Neural-network predictions:

C14H12BrN5O2 (space group P-1) was studied in ML-r2SCAN+rVV10, where its hole effective mass m_h* equals 8.4 mₑ.

BaNi2Ge2 (space group No. 139) was studied in ML-r2SCAN meta-GGA, where its bulk modulus equals 61 GPa.

MgIn2SnO6 (space group No. 146) was studied in ML-r2SCAN meta-GGA, where its electron effective mass m* equals 0.256 mₑ.

Rb2CsInF6 (space group Fm-3m) was studied in ML-r2SCAN meta-GGA, where its electron effective mass m* equals 0.53 mₑ.

Within ML-RPBE, a (0001)-oriented surface of Mo3S2N2 (space group No. 194) is found to have a CO adsorption energy (RPBE) of -0.13 eV.

Within ML-r2SCAN+rVV10, Ba3AsP (space group No. 14) is found to have an electron effective mass m* of 0.59 mₑ.

Within ML-HSE06 hybrid DFT, Li3ErBi2S6 (space group No. 12) (remark: 4f levels left out) is found to have a predicted energy gap of 2.62 eV.

Within ML-r2SCAN, quasi-harmonic to first order, Y3Co3Ge2 (space group No. 194) is found to have a r2SCAN-calculated average linear thermal expansivity at T = 300 K of 12.1 10⁻⁶/K.

Within ML-r2SCAN+rVV10, Te and Zn on each other's sites in Zn2TeSe (space group Cm) (charge: 0) is found to have a swap energy ΔE_swap for two nearby atoms of 5.14 eV.

Within ML-r2SCAN with hybrid band edges, amorphous SrS on GaAs (remark: a learned potential made the glass; this method failed a lab check) is found to have a conduction-band offset (SrS minus GaAs) of 1.21 eV.

Ba6Ge2NF (space group No. 14) was studied in ML-HSE06 hybrid DFT, where its predicted energy gap equals 0.67 eV.

Within ML-r2SCANh, neutral V_Te in Cs2Zn2CoTe2S2 (space group No. 72) (under tellurium-rich conditions) is found to have a defect formation energy of 3.08 eV.

Zr_Tm in Tm3In2Ag3Te7S4 (space group No. 5) was studied in ML-DD-RSH-CAM (remark: further charges may be stable; 4f levels left out), where its (0/1+) donor level above the valence band equals 0.97 eV.

Within an ML model of the study of adsorption in HSE06+D4 (starting from r2SCAN's structures), a (21-30)-oriented surface of Sr4Nb2O9 (space group No. 176) is found to have a ΔE_ads of H (HSE06-D4) of 0.23 eV.

YPtCuGa (space group No. 216) was studied in ML-r2SCAN meta-GGA, where its predicted energy gap equals 0.00 eV.

The (31-2) surface of LaNiB (space group C2/m) was studied in ML-r2SCAN meta-GGA, where its work function φ equals 2.86 eV.

Within ML-HSE06 hybrid DFT, Ag2Cr2SiS6 (space group No. 12) is found to have a ΔE_f of -0.75 eV/atom.

Rb2K3AuAs2 (space group P63/mmc) was studied in ML-r2SCAN meta-GGA, where its electron effective mass m* equals 0.240 mₑ.

Within ML-r2SCAN+rVV10 with HSE06 band edges, AlAs(110) on a BaMg2P2(0001) substrate is found to have a valence-band offset (AlAs minus BaMg2P2) of 0.22 eV.

A (11-20)-oriented surface of UTiSc2C4 (space group No. 160) was studied in ML-r2SCAN meta-GGA, where its surface energy γ equals 1.85 J/m².

Within ML-r2SCAN+rVV10, HfPdSe2SO12 (space group P21/c) is found to have a ΔE_f of -1.38 eV/atom.

Sn0.73Ga0.14Ti0.13Ox glass was studied in ML-r2SCAN meta-GGA (remark: a learned potential made the glass), where its static relative permittivity ε_r equals 15.1.

the FeCo(110)/6H SiC(0001)B contact was studied in ML-r2SCAN+rVV10 with HSE06 band edges (remark: this method failed a lab check), where its E_c − E_F at the interface equals 1.06 eV.

Within ML-r2SCAN+rVV10 with HSE06 band edges, I4/mcm W5Si3(100) on R-3c GaF3(01-12) (remark: this method failed a lab check) is found to have an E_c − E_F at the interface of 1.21 eV.

Within ML-HSE06 + SOC, the interface of GaAsSb (Sb content 37.5%) with Ge, pseudomorphic on Ge(110) (remark: this method failed a lab check) is found to have a conduction-band offset (Ge minus GaAs0.625Sb0.375) of -0.06 eV.

the NaCl(001)–W(110) interface was studied in ML-r2SCAN+rVV10 with HSE06 band edges, where its E_c − E_F at the interface equals 2.62 eV.

Within ML-HSE06 hybrid DFT, CrSi31O64 (space group No. 5) is found to have a predicted energy gap of 3.99 eV.

Nd3Co4Sn2B6Os6 (space group No. 8) was studied in ML-r2SCAN meta-GGA, where its shear modulus of elasticity equals 94 GPa.

SnGePt4O12 (space group No. 11) was studied in ML-r2SCAN meta-GGA, where its electron effective mass m* equals 1.01 mₑ.

Sr6Mg5V4Si6O33 (space group No. 155) was studied in ML-HSE06 hybrid DFT, where its ion-clamped dielectric constant equals 2.99.

SiGe(110) contacted by Mg2Y was studied in ML-r2SCAN with HSE06 band edges (remark: this method failed a lab check), where its E_c − E_F at the interface equals 0.55 eV.

A (11-20)-oriented surface of ZnNi6GeRu10 (space group No. 143) was studied in ML-r2SCAN meta-GGA, where its surface energy γ equals 2.40 J/m².